Estimates for ideal, clean interfaces

We ran estimated r²SCAN+rVV10 on Fm-3m Pt(111) on P-31m InSiTe3(0001) (remark: this method failed a lab check: work of separation) and found that its work of separation per unit area is 1.3 J/m².
We ran estimated r²SCAN+rVV10 on the orthorhombic Cu3Ge(100)/trigonal CaMg2N2(10-11) interface (remark: this method failed a lab check: work of separation) and found that its work of separation per unit area is 1.1 J/m².
We ran estimated r²SCAN+rVV10 on the bcc Ta(100)/β-Mn-type Mo3Al2C(110) interface and found that its work of separation per unit area is 4.8 J/m².
When P63/mmc WS2(0001) on Fm-3m CaS(100) is calculated with estimated r²SCAN+rVV10, the work of separation per unit area is 0.3 J/m².
When the hexagonal MnSb(10-10)/cubic CoAl(110) interface is calculated with estimated r²SCAN+rVV10, the work of separation per unit area is 2.6 J/m².
When the rhombohedral ZnPdF6(0001)/trigonal SiO2(10-10) interface is calculated with estimated r²SCAN+rVV10, the work of separation per unit area is 1.4 J/m².
When Pm-3m PrMg(100) on P6/mmm YCu5(10-10) is calculated with estimated r²SCAN+rVV10, the work of separation per unit area is 2.3 J/m².
We ran estimated r²SCAN+rVV10 on the half-Heusler VFeSb(110)/cubic Ag3PO4(110) interface and found that its work of separation per unit area is 2 J/m².
When Im-3m V(110) on Pm-3m ScPt3(110) is calculated with estimated r²SCAN+rVV10, the work of separation per unit area is 5.3 J/m².
When the orthorhombic ZrSi(010)/tetragonal Sn(100) interface is calculated with estimated r²SCAN+rVV10, the work of separation per unit area is 1.5 J/m².
When the MoSi-terminated Mo3Si(001) (A15 structure)/Pd(111) interface is calculated with estimated r²SCAN+rVV10 (remark: this method has passed no lab check, and failed one on pairs that react), the interface separation energy is 4.6 J/m².
We ran estimated r²SCAN+rVV10 on the α-B6O(10-11)/tetragonal BPO4(100) interface and found that its work of separation per unit area is 1.7 J/m².